Estimates for ideal, clean interfaces

TiRu(110)/trivanadium silicide (110) interface by ML-predicted r2SCAN+rVV10 → work of separation 4.5 J/m²
calcium tungstate (001)/indium fluoride (10-14) interface by ML-predicted r2SCAN+rVV10 → work of separation 1.2 J/m²
dicobalt boride (101)/strontium indate (001) interface by ML-predicted r2SCAN+rVV10 (remark: this method failed a lab check: work of separation) → work of separation 1.6 J/m²
Co2MnGa(110)/bismuth selenide (0001) interface by ML-predicted r2SCAN+rVV10 (remark: this method failed a lab check: work of separation) → work of separation 1.1 J/m²
Ti2AlN(0001)/zinc gallate (111) interface by ML-predicted r2SCAN+rVV10 (remark: this method failed a lab check: work of separation) → work of separation 3.7 J/m²
dimolybdenum carbide (010)/CuBS2(110) interface by ML-predicted r2SCAN+rVV10 (remark: this method failed a lab check: work of separation) → work of separation 2.4 J/m²
Fm-3m LaS(100) on R-3m LaCuO2(01-12) by ML-predicted r2SCAN+rVV10 (remark: this method failed a lab check: work of separation) → work of separation 0.9 J/m²
P4/mbm V3B2(100) on Ibam SiSe2(110) by ML-predicted r2SCAN+rVV10 (remark: this method failed a lab check: work of separation) → work of separation 2.1 J/m²
I4/mcm CoSn2(110) on P63/mmc ZrNi3(10-10) by ML-predicted r2SCAN+rVV10 → work of separation 3.3 J/m²
F-43m BeTe(110) on Pnma GeS(100) by ML-predicted r2SCAN+rVV10 → work of separation 0.3 J/m²
lutetium(10-10)/niobium diselenide (0001) interface by ML-predicted r2SCAN+rVV10 → work of separation 2.9 J/m²
sodium(110)/boron oxide (01-11) interface by ML-predicted r2SCAN+rVV10 (remark: this method failed a lab check: work of separation) → work of separation 0.5 J/m²
I-43d Y2C3(100) on Ima2 Sr2In2O5(100) by ML-predicted r2SCAN+rVV10 (remark: this method failed a lab check: work of separation) → work of separation 3.5 J/m²
magnesium germanide (111)/bismuth telluride (0001) interface by ML-predicted r2SCAN+rVV10 → work of separation 0.7 J/m²
Pm-3m TmIn3(111) on Pbam Ca2SnO4(010) by ML-predicted r2SCAN+rVV10 (remark: this method failed a lab check: work of separation) → work of separation 2.1 J/m²
barium(110)–C-ended Ti3AlC(001) (antiperovskite structure) interface by ML-predicted r2SCAN+rVV10 (remark: this method has passed no lab check, and failed one on pairs that react) → work of separation 1.5 J/m²
Cu3Al(100)/ruthenium aluminide (110) interface by ML-predicted r2SCAN+rVV10 → work of separation 3.7 J/m²
Mo2GaC(0001)/neodymium scandate (100) interface by ML-predicted r2SCAN+rVV10 (remark: this method failed a lab check: work of separation) → work of separation 2.3 J/m²
niobium arsenide (103)/strontium nitride bromide (0001) interface by ML-predicted r2SCAN+rVV10 (remark: this method failed a lab check: work of separation) → work of separation 0.4 J/m²
Fm-3m Th(111) on P63/mmc Cd(0001) by ML-predicted r2SCAN+rVV10 → work of separation 1.8 J/m²
lanthanum dihydride (110)/Ba3In2O6(001) interface by ML-predicted r2SCAN+rVV10 (remark: this method failed a lab check: work of separation) → work of separation 1 J/m²
Cr(110) on La2SiO5(100) (X1 oxyorthosilicate structure) by ML-predicted r2SCAN+rVV10 (remark: this method failed a lab check: a work of adhesion's change between two substrates) → work of separation 1.4 J/m²
Fm-3m TiN(100) on I4/mmm La2BiO2(101) by ML-predicted r2SCAN+rVV10 → work of separation 0.8 J/m²
P6/mmm NbAu2(10-11) on 4H SiC(10-10) by ML-predicted r2SCAN+rVV10 (remark: this method failed a lab check: work of separation) → work of separation 3.1 J/m²
SrHg(111)/hafnium(10-11) interface by ML-predicted r2SCAN+rVV10 → work of separation 2.1 J/m²
indium(101)/molybdenum disilicide (001) interface by ML-predicted r2SCAN+rVV10 → work of separation 1.5 J/m²
Pm-3m NdZn(110) on Fm-3m PbTe(110) by ML-predicted r2SCAN+rVV10 (remark: this method failed a lab check: work of separation) → work of separation 1.4 J/m²
vanadium aluminum carbide (0001)/beryllium(0001) interface by ML-predicted r2SCAN+rVV10 → work of separation 4.5 J/m²
CuAu(110)/tantalum oxynitride (11-1) interface by ML-predicted r2SCAN+rVV10 (remark: this method failed a lab check: work of separation) → work of separation 1.2 J/m²
bismuth(0001)/cubic tantalum nitride (100) interface by ML-predicted r2SCAN+rVV10 → work of separation 0.8 J/m²
tungsten disilicide (101)/iron monoboride (210) interface by ML-predicted r2SCAN+rVV10 → work of separation 3.4 J/m²
calcium chromate (101)/CaIn2P2(0001) interface by ML-predicted r2SCAN+rVV10 → work of separation 0.9 J/m²